Formula, Symmetry, Case, Functional, Remark, Result
ScPd2Ge3, I4/mmm, (114) surface, ML-r2SCAN meta-GGA, -, E_surf 1.04 J/m²
Ge15 In5 P9 Sb6, "P2221, #17", -, ML-r2SCAN meta-GGA, -, predicted band gap 0.39 eV
Fe1 O10 Sr1 Ti4, "Amm2, #38", -, ML-r2SCAN meta-GGA, -, bulk elastic modulus 150 GPa
Ca1 Ge3 O4, "P-62c, #190", -, ML-HSE06 hybrid DFT, -, predicted band gap 2.99 eV
TaGeSe glass (atomic ratio Ta:Ge:Se = 49:44:7), -, -, ML-r2SCAN+rVV10, a learned potential made the glass, volumetric mass density 11.63 g/cm^3
HfSe glass (atomic ratio Hf:Se = 33:67), -, -, ML-r2SCAN+rVV10, a learned potential made the glass, volumetric mass density 7.97 g/cm^3
GeSiSbS glass (atomic ratio Ge:Si:Sb:S = 14:9:29:48), -, -, ML-r2SCAN+D3, a learned potential made the glass, predicted Eg excluding tail states 1.59 eV
amorphous In0.5B0.5O0.6N0.6 on GaN, -, -, ML-r2SCAN with hybrid band edges, a learned potential made the glass; this method failed a lab check, conduction-edge offset (insulator minus the semiconductor) -0.10 eV
InGeS3 (2L), -, -, ML-r2SCAN+rVV10, this method failed a lab check, work of separation W_sep 0.247 J/m²
Ag8HfGe3Se4S8, Cm, -, ML-G0W0 with spin-orbit coupling, -, predicted band gap 1.72 eV
"amorphous SiO2/HfO2 with a mixed-oxide dipole layer (50% Bi, 50% Ge)", -, -, ML-r2SCAN meta-GGA, a learned potential made the glass; this method failed a lab check; the HfO2 is largely crystalline, ΔVth -0.489 V
Lu1 Sc3 Se6, "P21/m, #11", F substitutional on Se (FSe), ML-r2SCAN with HSE06 band edges, further charges may be stable, trap level Et − Ev (1+/0) 1.12 eV